# Estimates from a network trained on simulations for real and hypothetical materials (not simulated directly)

When BeCdSeTe (space group R3m) is calculated with ML-r2SCAN+rVV10 and r2SCAN, the electron polaron binding energy is 11 meV.

We ran ML-DFT-r2SCAN on BaLaInO$_3$ (space group #62) and found that its electron polaron binding energy is 112 meV.

When KGe$_3$NbO$_9$ (space group #188) is calculated with ML-DFT-r2SCAN, the electron polaron binding energy is 284 meV.

When CaAsO(BO$_3$) (space group #37) is calculated with ML-DFT-r2SCAN, the electron polaron binding energy is 247 meV.

When MgZnOS (space group #186) is calculated with ML-DFT-r2SCAN, the electron polaron binding energy is 51 meV.

When Na$_2$WS$_4$ (space group #62) is calculated with ML-r2SCAN+rVV10 and r2SCAN, the electron polaron binding energy is 68 meV.

We ran ML-DFT-r2SCAN on BaAl$_2$Si$_2$O$_8$ (space group #147) and found that its electron polaron binding energy is 171 meV.

When Rb$_3$Ir$_2$H$_9$ (space group #194) is calculated with ML-DFT-r2SCAN, the electron polaron binding energy is 118 meV.